However they are worded, all statements below give machine-learned estimates of the named method's results, not calculations or measurements. Some random noise has been added.

If you need the binding energy (drop in energy from two distant neutral defects to one neutral pair) for a pair of adjacent defects in rutile GeO2 comprising a single Pt atom replacing Ge and the S_i defect, ML-estimated HSE06 gives 0.25 eV.
In the ML-estimated r2SCAN description of Y3Si5 (AlB2 type with ordered vacancies) on Ge(110) with Ag at an interstitial site at the interface (remark: an idealized interface), the minimum segregation energy (interface minus semiconductor interior, at the most favourable site) is -2.2 eV.
Checked the ML-estimated r2SCAN dopant segregation energy (best interface site relative to the semiconductor interior, negative if the interface is preferred) for amorphous Hf0.9Si0.1O1.45N0.36 on SiGe(001) with the Sc interstitial at the interface (remark: an idealized interface; a learned potential made the glass) and got -4.8 eV.
The segregation energy (dopant energy at the best interface site minus that inside the semiconductor) obtained with ML-estimated r2SCAN for a single Sb atom replacing Si in the interfacial region of LaGe/SiGe(001) (remark: an idealized interface) is -0.70 eV.
Based on ML-estimated HSE06, the neutral complex binding energy for Zr substituting for Si as a nearest neighbour of Ag on the Ge sublattice in SiGe (F-43m) is estimated at about 1.1 eV.
The binding energy (energy released when two neutral defects form a neutral pair) that ML-estimated HSE06 assigns to the nearest-neighbour pair of an added Au atom on top of the layer and an extra W atom on the monolayer in monolayer MoS2 is 1.1 eV.
The segregation energy (dopant energy at the best interface site minus that inside the semiconductor) that ML-estimated r2SCAN assigns to the In-on-Si substitution at the interface that Si(001) forms with RhGe (MnP type) (remark: an idealized interface) is -1.2 eV.
[ML-estimated HSE06] The pair binding energy for the first-neighbour pair formed by one As atom in place of a host Ti atom and interstitial C in rutile TiO2 (remark: all defects neutral) is 2.2 eV.
